Values estimated by a neural network for materials that may not exist (not first-principles results):

Rh3In2Si (space group P-3m1)
functional: ML-r2SCAN
ε2 at 1.5 eV excluding the intraband (Drude) term: 15

cubic NiCoAl6 (space group Pm-3)
functional: ML-r2SCAN
ε2 at 1.5 eV excluding the intraband (Drude) term: 29

Ti2ScNi (space group Fm-3m)
functional: ML-r2SCAN
ε2 at 1.5 eV excluding the intraband (Drude) term: 25

hexagonal ScMg2La4Ca (space group P6mm)
functional: ML-r2SCAN
ε2 at 1.5 eV excluding the intraband (Drude) term: 29

orthorhombic CuGa8Cr3Zr4 (space group Pmmn)
functional: ML-r2SCAN
ε2 at 1.5 eV excluding the intraband (Drude) term: 28

orthorhombic ordered SbTe0.2S0.8 (space group Immm)
functional: ML-r2SCAN+rVV10
ε2 at 1.5 eV excluding the intraband (Drude) term: 22

orthorhombic Rh5Mo3 (space group Cmmm)
functional: ML-r2SCAN
ε2 at 1.5 eV excluding the intraband (Drude) term: 59

tetragonal Ga2Cu6La (space group P4/mmm)
functional: ML-r2SCAN
ε2 at 1.5 eV excluding the intraband (Drude) term: 22

orthorhombic Zn5RhCa2 (space group Cmcm)
functional: ML-r2SCAN
ε2 at 1.5 eV excluding the intraband (Drude) term: 27

rhombohedral In2Pd2Mg2Sr (space group R-3m)
functional: ML-r2SCAN
ε2 at 1.5 eV excluding the intraband (Drude) term: 14

trigonal Al4Ag7Sr (space group P-3m1)
functional: ML-r2SCAN
ε2 at 1.5 eV excluding the intraband (Drude) term: 21

tetragonal AlInPdRh (space group P4mm)
functional: ML-r2SCAN
ε2 at 1.5 eV excluding the intraband (Drude) term: 11

orthorhombic SnRh2Sc6 (space group Immm)
functional: ML-r2SCAN
ε2 at 1.5 eV excluding the intraband (Drude) term: 26

monoclinic Au9Pd3V3Nb (space group Cm)
functional: ML-r2SCAN
ε2 at 1.5 eV excluding the intraband (Drude) term: 30

tetragonal RhTiDy (space group P4/mmm)
functional: ML-r2SCAN
ε2 at 1.5 eV excluding the intraband (Drude) term: 25

tetragonal Zn3CuLa2As4 (space group P-4m2)
functional: ML-r2SCAN
ε2 at 1.5 eV excluding the intraband (Drude) term: 16

tetragonal Ga2AuAgSe4 (space group I-42m)
functional: ML-r2SCAN
ε2 at 1.5 eV excluding the intraband (Drude) term: 3.8

triclinic Pd9Cu2Ta3 (space group P1)
functional: ML-r2SCAN
ε2 at 1.5 eV excluding the intraband (Drude) term: 30

tetragonal Al2IrCa5 (space group I4/mcm)
functional: ML-r2SCAN
ε2 at 1.5 eV excluding the intraband (Drude) term: 17

Ag4AsSe5 (space group I4)
functional: ML-r2SCAN
ε2 at 1.5 eV excluding the intraband (Drude) term: 7

monoclinic ZnNiIr (space group C2/m)
functional: ML-r2SCAN
ε2 at 1.5 eV excluding the intraband (Drude) term: 35

tetragonal Al3Ni2Ru (space group P4/mmm)
functional: ML-r2SCAN
ε2 at 1.5 eV excluding the intraband (Drude) term: 17

orthorhombic Pd2Ir3Mo3 (space group Immm)
functional: ML-r2SCAN
ε2 at 1.5 eV excluding the intraband (Drude) term: 52

Co2Ni8Pt2Rh (space group R3m)
functional: ML-r2SCAN
ε2 at 1.5 eV excluding the intraband (Drude) term: 34

tetragonal CuMn4TiZr2Ge7 (space group P4/nmm)
functional: ML-r2SCAN
ε2 at 1.5 eV excluding the intraband (Drude) term: 30

Cu3Ag2Be2 (space group R-3m)
functional: ML-r2SCAN
ε2 at 1.5 eV excluding the intraband (Drude) term: 8

Sr2IrRu (space group Amm2)
functional: ML-r2SCAN
ε2 at 1.5 eV excluding the intraband (Drude) term: 13

RhNi6In (space group P4/mmm)
functional: ML-r2SCAN
ε2 at 1.5 eV excluding the intraband (Drude) term: 33

trigonal In6PtSr2 (space group P-3m1)
functional: ML-r2SCAN
ε2 at 1.5 eV excluding the intraband (Drude) term: 25

tetragonal PdTi10Sb5 (space group I422)
functional: ML-r2SCAN
ε2 at 1.5 eV excluding the intraband (Drude) term: 22

tetragonal MnAu4Th5 (space group P4/mmm)
functional: ML-r2SCAN
ε2 at 1.5 eV excluding the intraband (Drude) term: 25

La2VF (space group R-3m)
functional: ML-r2SCAN
ε2 at 1.5 eV excluding the intraband (Drude) term: 25